Output of a DFT surrogate for known or invented materials.

[ML-r2SCAN, from the Fermi surface] Zn2MnAl3S8 in R-3m: mean plasma energy ħω_p = 1.3 eV
[ML-r2SCAN meta-GGA] Sc4Zn2Ga3Si3 in Pmmm: ΔE_f = -0.6 eV per atom
[ML-HSE06 hybrid DFT] CuSb3P4O16 in C2/m: estimated band gap = 2.7 eV
[ML-HSE06 hybrid DFT] C7H11LaN10O6 in I-4: estimated band gap = 5.7 eV
[ML-r2SCAN+rVV10 with HSE06 band edges] 1L-SnO/Nb(110) (remark: this method failed a lab check): Schottky barrier height for electrons = 1.6 eV
[ML-DFT (PBEsol)] MoPt8 in I4/mmm: shear elastic modulus = 90 GPa
[ML-HSE06 with spin–orbit coupling] Ga0.125In0.875As/Ga0.6875In0.3125As heterojunction on In0.75Al0.25As(001) (remark: this method failed a lab check): VBM of the first layer relative to the second layer = -0.1 eV
[ML-r2SCAN with HSE06 band edges] LaTaO4 in C2/c, H interstitial, at the chemical potential limit most favorable to the defect (remark: further charges may be stable): defect formation energy with E_F halfway between the VBM and CBM = 0.8 eV